Surrogate-model predictions

| compound | method | remark | work of separation [J/m²] |
|---|---|---|---|
| Pa-3 PdSb2(110) on Fm-3m Ir(110) | ML-r2SCAN+rVV10 | - | 3.89 |
| Fd-3m Pd13Te3(100) on Fm-3m ErSb(100) | ML-r2SCAN+rVV10 | - | 2.39 |
| RbF(100) (Fm-3m) on top of NdS2(010) (P21/c) | ML-r2SCAN+rVV10 | - | 0.57 |
| Ti2AlN(10-10) (P63/mmc) on top of SrAg5(10-10) (P6/mmm) | ML-r2SCAN+rVV10 | - | 1.53 |
| Pt(001) on OsO2(101) (rutile structure) | ML-r2SCAN+rVV10 | this method has passed no lab check, and failed one on pairs that react | 2.42 |
| Au(111) on V-ended VB2(0001) (aluminium diboride structure) | ML-r2SCAN+rVV10 | this method has passed no lab check, and failed one on pairs that react | 4.3 |
| NbO(100) (Pm-3m) on top of TiS2(0001) (P-3m1) | ML-r2SCAN+rVV10 | this method failed a lab check: work of separation | 2.23 |
| Y2Ge2O7(001) (P43212) on top of Ba2HfS4(001) (I4/mmm) | ML-r2SCAN+rVV10 | - | 0.87 |